Values estimated by a neural network for real and hypothetical materials

crystal; symmetry; case; functional; remark; result
amorphous arsenic-antimony-tellurium-sulfur (11 at.% As, 28 at.% Sb, 34 at.% Te and 27 at.% S); -; -; ML-r2SCAN with HSE06's shift; "a learned potential made the glass; this method failed a lab check"; predicted Tauc-plot optical bandgap 0.90 eV
Pd2B/AlP(001) interface; -; -; ML-r2SCAN with HSE06 band edges; this method failed a lab check; Ec − EF at the interface 0.81 eV
Tm2Co3Os; P63/mmc; -; ML-r2SCAN; -; modulus of elasticity in shear 41.2 GPa
KNaBe2P2O8; P1, triclinic; interstitial Na; ML-r2SCAN with HSE06 band edges; further charges may be stable; (+/0) level relative to the valence band maximum 6.65 eV
InPO4(011)/Gd2O3(110) interface; -; -; ML-r2SCAN+rVV10 with HSE06 band edges; 4f levels left out; valence band lineup (film measured from the substrate) -0.68 eV
V-Pd-Au compound V12Pd3Au; P4mm, tetragonal; -; ML-r2SCAN; -; unscreened plasma frequency 2.35 eV
La-Pd-Zn-Al compound La2Pd4Zn3Al; P-4m2, tetragonal; -; ML-r2SCAN; -; intrinsic resistivity at 300 K 43.2 uOhm cm
Fm-3m LiCl(100) on Fm-3m GeTe(100); -; -; ML-r2SCAN+rVV10 with HSE06 band edges; -; valence band lineup (film measured from the substrate) -3.63 eV
Lu2Ni21B6; Fm-3m; (111) surface; ML-RPBE; -; E_ads(H) from RPBE -0.60 eV
amorphous Ta16.3Ti8.1Nb4.2Al1.5O69.8; -; -; ML-r2SCAN+rVV10; a learned potential made the glass; gravimetric density 6.11 g/cm^3
AgInSe2 (silver indium selenide); I-42d, tetragonal; -; ML-HSE06; -; predicted band-gap energy 0.94 eV
NbTi2Hf; Pmmn; -; ML-r2SCAN; -; modulus of elasticity in shear 42.1 GPa